# ML estimates for known or invented materials (not first-principles results)

compound & space group & method & work function Φ [eV] \\
\hline
AuPS(101) & Pnma & ML-DFT-r2SCAN & 5.30 \\